Task: estimate the ML-r²SCAN+D4 result for Bi14B2TeSe7O16 in P-1.
Answer: shear modulus G 19.8 GPa

Q: What does ML-r²SCAN+rVV10 give for NaSCN·2H2O in P-1?
A: The shear modulus G is 7.5 GPa.

Task: estimate the ML-DFT (r2SCAN) result for CaZr(AlO3)2 in R-3.
Answer: shear modulus G 74 GPa

Q: What does ML-DFT (r2SCAN) give for CaMn2GeAs in I4mm?
A: The shear modulus G is 34.9 GPa.